Surrogate-model predictions

Task: estimate the surrogate HSE06 result for the V_Si-Sr_Si associate in alpha-quartz SiO₂.
Answer: pair binding energy ((Sr_Si-V_Si)′′ formed from Sr_Si′′ + V_Si×, isolated defects minus complex) 3.59 eV

Task: estimate the ML-HSE06 result for the Beᵢ-Al_Mo associate in molybdenite (MoS₂) (P6₃/mmc).
Answer: pair binding energy ((Al_Mo-Beᵢ)′ formed from Al_Mo′′ + Beᵢ•, isolated defects minus complex) 2.64 eV

Task: estimate the surrogate HSE06 result for a defect pair of vanadium at an interstitial site and the nitrogen self-interstitial in alpha-GaN.
Answer: pair binding energy (neutral pair from neutral constituents, isolated defects minus complex) 2.58 eV

Task: estimate the surrogate HSE06 result for the Re_Ga-Cl_O associate in beta-Ga₂O₃ (C2/m).
Answer: pair binding energy ((Cl_O-Re_Ga)••• formed from Cl_O• + Re_Ga••, isolated defects minus complex) -1.11 eV